Predictions of a model fitted to DFT for materials that may not exist (not simulated directly).

## ordered Mg0.5Hg0.5S (space group P-4m2, no. 115)
ML-r2SCAN, without spin-orbit coupling, over all directions results
effective mass of electrons: 0.194 m_0

## AuAl2/Si (001) stack, with segregated Be
ML-r2SCAN with HSE06 band edges results
remark: this method failed a lab check
Schottky barrier Φn: 0.66 eV

## Hf6FePd2Ru3 (space group Pc, no. 7)
ML-r2SCAN meta-GGA results
modulus of rigidity: 67 GPa

## Na3Li(CN2)2 (space group R-3, no. 148)
ML-r2SCAN meta-GGA results
electronic contribution to the dielectric constant: 2.61

## interface of In0.4375Ga0.5625Sb with In0.1875Al0.8125Sb, strained to GaSb (001)
ML-HSE06 + spin-orbit coupling results
remark: this method failed a lab check
band offset VBM(In0.4375Ga0.5625Sb) − VBM(In0.1875Al0.8125Sb): 0.43 eV

## LaOCl (space group P-1, no. 2), La vacancy (VLa), growth conditions giving the lowest defect formation energy
ML-r2SCAN with HSE06 band edges results
remark: further charges may be stable
defect formation energy E^f for a mid-gap Fermi level: 2.09 eV

## interface of PbHf0.25Ti0.75O3 with KSbO3, strained to Ca0.5Pb0.5Sn0.5Ti0.5O3 (001)
an ML model of a dielectric-dependent hybrid + spin-orbit coupling results
remark: this method failed a lab check
band offset CBM(KSbO3) − CBM(PbHf0.25Ti0.75O3): -2.32 eV

## 1L-PdSe2 contacted by TaC (100)
ML-r2SCAN+rVV10 with HSE06 band edges results
remark: this method failed a lab check
Schottky barrier Φn: 0.77 eV